{"compound": "VRbO₃", "space_group": "R-3, rhombohedral", "system": "migration of the Rb vacancy, ion charge: 1, path: the easiest", "method": "ML-r²SCAN on a learned potential's paths", "migration barrier [eV]": 0.6}
{"compound": "IrTiO₄", "space_group": "C2/c, monoclinic", "system": "migration of the Ti vacancy, ion charge: 2, path: the easiest", "method": "ML-r²SCAN on a learned potential's paths", "migration barrier [eV]": 2.4}
{"compound": "Ca₁₆Si₁₇N₃₄", "space_group": "F-43m, cubic", "system": "Ca hopping between interstitial positions, path: the easiest", "method": "ML-r²SCAN on a learned potential's paths", "migration barrier [eV]": 1.3}
{"compound": "PtFe₃Ti₂", "space_group": "C2/m, monoclinic", "system": "migration of the Pt vacancy, path: the easiest", "method": "ML-r²SCAN on a learned potential's paths", "migration barrier [eV]": 2.0}
{"compound": "Sc₂CdB₁₀O₁₉", "space_group": "C2, monoclinic", "system": "Cd hopping between interstitial positions, ion charge: 2, path: the easiest", "method": "ML-r²SCAN on a learned potential's paths", "migration barrier [eV]": 1.0}
{"compound": "BeSb₂Te₄", "space_group": "R-3m, rhombohedral", "system": "migration of the Te vacancy, ion charge: -2, path: the easiest", "method": "ML-r²SCAN+rVV10 on a learned potential's paths", "migration barrier [eV]": 1.0}
{"compound": "Li3SbS4", "space_group": "P4/nmm", "system": "Li migration by the vacancy mechanism, charge: 1, path: the easiest", "method": "ML-HSE06 on a learned potential's paths", "migration barrier [eV]": 0.3}
{"compound": "Ca2MgO3", "space_group": "P2/m", "system": "Mg migration by the interstitial mechanism, charge: 2, path: the easiest", "method": "ML-HSE06 on a learned potential's paths", "migration barrier [eV]": 0.8}
{"compound": "Mg2Si3O8", "space_group": "C2/m", "system": "Si migration by the vacancy mechanism, charge: 1, path: the easiest", "method": "ML-r²SCAN+rVV10 on a learned potential's paths", "migration barrier [eV]": 2.0}
{"compound": "HgAlCsSe₃", "space_group": "P-1, triclinic", "system": "migration of the Hg vacancy, ion charge: 1, path: the easiest", "method": "ML-r²SCAN on a learned potential's paths", "migration barrier [eV]": 0.7}
{"compound": "ZnNa₃B₅O₁₀", "space_group": "P2₁/c, monoclinic", "system": "migration of the O vacancy, ion charge: -2, path: the easiest", "method": "ML-r²SCAN on a learned potential's paths", "migration barrier [eV]": 0.9}
{"compound": "ZnMoO4", "space_group": "P2/c", "system": "Zn migration by the vacancy mechanism, charge: 2, path: the easiest", "method": "ML-HSE06 on a learned potential's paths", "migration barrier [eV]": 1.2}